Rough figures, taken from calculations and perturbed at random.

For a system consisting of a film of a-Al2Sr2O5 on GaN (remark: a learned potential made the glass; this method failed a lab check: barrier for electrons), the approximate r²SCAN with hybrid band edges electron tunneling barrier is about 2.10 eV.
With the approximate r²SCAN+rVV10 with HSE06 band edges functional, the n-type barrier height for a hexagonal VP(10-10)/cubic Li3Sb(110) Schottky contact (remark: this method failed a lab check: a barrier's change between two metals on one substrate) works out to -0.17 eV.
When a TaN(10-10) [P-6m2]/rhombohedral LiNbO3(11-20) Schottky contact (remark: this method failed a lab check: a barrier's change between two metals on one substrate) is treated with approximate r²SCAN+rVV10 with HSE06 band edges, the n-type barrier height is 1.0 eV.
The table lists the approximate r²SCAN+rVV10 with HSE06 band edges n-type barrier height for the Li-terminated LiAlO2(101) (γ-LiAlO2 structure)–Tl(0001) interface as about 3.11 eV.
Turning to CaSi on Si(110), with segregated Ge (remark: this method failed its lab check), the approximate r²SCAN with HSE06 band edges n-type barrier height amounts to 0.15 eV.
Approximate r²SCAN with HSE06 band edges n-type barrier height for the HfRh–Ge(111) interface (remark: this method failed its lab check): about 0.37 eV.
Result for amorphous BeGeO3 on GaN (remark: a learned potential made the glass; this method failed a lab check: barrier for electrons), approximate r²SCAN with hybrid band edges level, electron tunneling barrier: 2.1 eV.
Using approximate r²SCAN+rVV10 with HSE06 band edges, we find that the n-type barrier height for a trigonal HfTe2(0001)/rhombohedral GeTe(11-20) Schottky contact (remark: this method failed a lab check: a barrier's change between two metals on one substrate) is 0.60 eV.
